Compound; Symmetry; System; Functional; Result
Hf6N3Pb(20-1); P21/m, monoclinic; -; ML-r2SCAN; DFT-r2SCAN adsorption energy of atomic chlorine -2.9 eV
LaFe2AsN; Cmcm; (011) surface; ML-RPBE; N adsorption energy (RPBE) -0.3 eV
Al5O12Ti2(11-2); C2/m, monoclinic; -; ML-r2SCAN; DFT-r2SCAN adsorption energy of atomic hydrogen -2.5 eV
C6HfTa5(111); C2/m, monoclinic; -; an ML model of the study of adsorption in HSE06+D4 (starting from r²SCAN's structures); oxygen adsorption energy E_ads at the HSE06-D4 level -0.8 eV
PPd2Si(100); Pnma, orthorhombic; -; ML-RPBE; *NH2 adsorption energy ΔE from RPBE -0.3 eV
Bi2NbPb2Pd3(001); Cm, monoclinic; -; ML-r2SCAN; ΔE_CO* (r2SCAN) -0.9 eV
ScCl; R-3m; (0001) surface; ML-RPBE; *OH adsorption energy ΔE from RPBE -0.5 eV
La3Ni8P16Y(112); Cmcm, orthorhombic; -; ML-r2SCAN; DFT-r2SCAN adsorption energy of atomic hydrogen -0.4 eV
Ca6Ni5; R-3; (21-34) surface; an ML model of the study of adsorption in HSE06+D4 (starting from r²SCAN's structures); oxygen adsorption energy E_ads at the HSE06-D4 level -2.3 eV
Mo3Si2V3(10-11); R32, rhombohedral; -; ML-r2SCAN; ΔE_H2O* (r2SCAN) -1.0 eV
KNaO5SmTa(112); P4/nmm, tetragonal; -; an ML model of the study of adsorption in HSE06+D4 (starting from r²SCAN's structures); hydrogen adsorption energy E_ads at the HSE06-D4 level 0.5 eV
MnFe2Si3; Cmmm; (110) surface; ML-r2SCAN; DFT-r2SCAN adsorption energy of atomic hydrogen -0.2 eV
YNiIn4; Cmcm; (010) surface; an ML model of the study of adsorption in HSE06 (starting from r²SCAN's structures); OH adsorption energy (HSE06) -1.0 eV
CrIrRh2(101); P4/mmm, tetragonal; -; ML-RPBE; H adsorption energy (RPBE) -0.5 eV
B7CaCu8Er7GaRh14(001); P4/mmm, tetragonal; -; ML-RPBE; H adsorption energy (RPBE) -0.4 eV
zinc indate(110); I41/a, tetragonal; -; ML-RPBE; N adsorption energy (RPBE) 2.6 eV
Al4Ga5Zn(130); I4, tetragonal; -; an ML model of the study of adsorption in HSE06+D4 (starting from r²SCAN's structures); oxygen adsorption energy E_ads at the HSE06-D4 level -1.3 eV
Ca2HfSn(112); I4/mmm, tetragonal; -; an ML model of the study of adsorption in HSE06 (starting from r²SCAN's structures); S adsorption energy (HSE06) -3.4 eV
AgAlZr2(110); P4/mmm, tetragonal; -; ML-RPBE; H adsorption energy (RPBE) -0.7 eV
B2FeMg2(211); P4/mbm, tetragonal; -; ML-r2SCAN; DFT-r2SCAN adsorption energy of atomic fluorine -2.5 eV
B2Be3Cr2(001); C2/m, monoclinic; -; ML-r2SCAN; ΔE_CO* (r2SCAN) -2.1 eV
ZnAgSb2; P4/nmm; (001) surface; ML-RPBE; H adsorption energy (RPBE) 0.5 eV
distrontium germanide(001); Pnma, orthorhombic; -; ML-RPBE; *OOH adsorption energy ΔE from RPBE 1.7 eV
ZnAlMoO4; R3m; (0001) surface; ML-r2SCAN; ΔE_CO* (r2SCAN) -1.2 eV
GaGePtSc(20-3); C2/m, monoclinic; -; ML-RPBE; S adsorption energy (RPBE) -1.6 eV
MgOs2Sn3TaV21(331); Fm-3m, cubic; -; an ML model of the study of adsorption in HSE06+D4 (starting from r²SCAN's structures); CO adsorption energy (HSE06+D4) -3.4 eV
GaNb2VO8; P21212; (110) surface; ML-RPBE; *CH3 adsorption energy ΔE from RPBE 0.7 eV
ErTlSiTe6S3; R3m; (11-20) surface; ML-RPBE; N adsorption energy (RPBE) 1.2 eV
Li4Cd3Ga; P-4m2; (001) surface; ML-r2SCAN; DFT-r2SCAN adsorption energy of atomic hydrogen -0.1 eV
NbCoIr; Imma; (103) surface; ML-r2SCAN; DFT-r2SCAN adsorption energy of atomic nitrogen -1.9 eV
In4N3O(110); I-42m, tetragonal; -; an ML model of the study of adsorption in HSE06 (starting from r²SCAN's structures); N adsorption energy (HSE06) 1.6 eV
Ag12Al12Sr3Zn(001); Immm, orthorhombic; -; ML-RPBE; N adsorption energy (RPBE) -0.5 eV